Within ML-r²SCAN with HSE06 band edges, the interface between YRh2 and CdZnTe2 (110) (remark: this method failed a lab check) is found to have an electron Schottky barrier of 0.33 eV.
ZrCr2 on β-Ga2O3(100) was studied in ML-r²SCAN with HSE06 band edges (remark: this method failed a lab check), where its electron Schottky barrier equals 0.23 eV.
the interface between LaB6 and GaN (10-10) was studied in ML-r²SCAN with HSE06 band edges (remark: this method failed a lab check), where its electron Schottky barrier equals 0.83 eV.
Within ML-r²SCAN with HSE06 band edges, the interface between TiC and AlP (110) (remark: this method failed a lab check) is found to have an electron Schottky barrier of 0.52 eV.
the interface between Sc5Sn3 and diamond (001) was studied in ML-r²SCAN with HSE06 band edges (remark: this method failed a lab check), where its electron Schottky barrier equals 4.03 eV.
the interface between W2B and AlGaN2 (10-10) was studied in ML-r²SCAN with HSE06 band edges (remark: this method failed a lab check), where its electron Schottky barrier equals 1.55 eV.
Within ML-r²SCAN with HSE06 band edges, the interface between TiRu and AlGaSb2 (001) (remark: this method failed a lab check) is found to have an electron Schottky barrier of 0.54 eV.
Within ML-r²SCAN with HSE06 band edges, the interface between Y2Au and ZnO (000-1) (remark: this method failed a lab check) is found to have an electron Schottky barrier of -0.08 eV.
Within ML-r²SCAN with HSE06 band edges, the interface between TaCo2Ga and Ge (001) (remark: this method failed a lab check) is found to have an electron Schottky barrier of 0.52 eV.
Within ML-r²SCAN with HSE06 band edges, the interface between YZn and diamond (111) (remark: this method failed a lab check) is found to have an electron Schottky barrier of 4.21 eV.
the interface between TiCr2 and CdSe (0001) was studied in ML-r²SCAN with HSE06 band edges (remark: this method failed a lab check), where its electron Schottky barrier equals -0.45 eV.
Within ML-r²SCAN with HSE06 band edges, the interface between ReSi and 3C-SiC (110) (remark: this method failed a lab check) is found to have an electron Schottky barrier of 0.57 eV.